Estimates, from a fitted model

# ML-estimated incompressibility [GPa]; ML-estimated Debye temperature [kelvins]; ML-estimated formation enthalpy [eV/atom]; ML-estimated elastic modulus [gigapascals]; ML-estimated shear modulus [GPa]
Al$_2$Ge$_{0.1}$Si$_{1.9}$PbO$_8$ is 76, 430, -2.95, 100, 39.3
Fe$_{1.9}$Ni$_{0.1}$SiO$_4$ is 142, 520, -2.19, 140, 52
NiO$_{13}$S$_6$ is 21.6, 300, -1.21, 36, 14.4
Zr$_{0.92}$Ti$_{0.08}$Si$_{0.994}$ [Fm$\bar{3}$m] is 143, 530, -0.98, 240, 98
AlSe is 30.1, 240, -0.98, 45, 18.1
CrZnO4 is 77, 430, -1.72, 100, 38.0
BiTeF is 35.5, 150, -1.13, 34, 13.3
Na$_3$NbO$_8$ is 43.6, 380, -1.57, 59, 23.3
Br$_4$CoLi$_2$ is 20.2, 190, -1.33, 27, 10.6
Ca$_3$Ba$_2$O$_9$ is 84, 390, -2.33, 110, 42.5
Sr$_2$FeClO$_6$ is 93, 360, -1.86, 90, 35.7
LaSc$_{0.78}$Nb$_{0.22}$Sb$_3$ [Pbcm] is 69, 240, -0.96, 90, 36.4
CaRu$_6$ is 215, 380, 0.05, 260, 100
Mn$_5$Sb$_6$Na$_6$O$_{18}$ is 49.9, 310, -1.81, 60, 23.8
Ba$_{0.42}$Ni$_4$Sb$_{9.3}$Sn$_{2.7}$ is 78, 250, -0.26, 110, 41.5
CoO$_9$ is 13.5, 260, -0.16, 26, 10.2
Cr0.16Re0.84O2 is 247, 490, -1.75, 280, 109
Sr$_4$As$_6$O$_{19}$ is 94, 440, -2.16, 120, 47.2
Rb$_4$CeAs$_{12}$ is 22.4, 180, -0.51, 32, 12.8
YGa7Au3 is 96, 250, -0.37, 100, 37.9
Eu$_3$WO$_6$ is 120, 340, -3.09, 140, 56
terbium sesquiselenide (Tb$_2$Se$_3$) is 75, 240, -2.11, 90, 34.3
Sn0.99Pb0.01Cl2 is 27.9, 170, -1.12, 25, 9.8
Cs2NiO2 is 23.1, 160, -1.34, 25, 9.3
NaInCr$_4$O$_8$ is 179, 520, -2.28, 180, 70
ZrFe$_2$O$_5$ is 181, 550, -2.44, 210, 77
LaSi$_2$Pd is 109, 370, -0.89, 140, 55
Mo$_3$Sb$_{5.1}$Te$_{1.9}$ is 108, 290, -0.19, 160, 63
Pd$_{11}$In$_3$ is 163, 280, -0.45, 150, 55
Sc2AlN is 119, 610, -1.28, 210, 85
Pt$_{0.49}$Be$_{0.51}$ is 229, 360, -0.71, 230, 88
tristrontium diphosphide (Sr$_3$P$_2$) is 41.6, 260, -1.20, 54, 21.4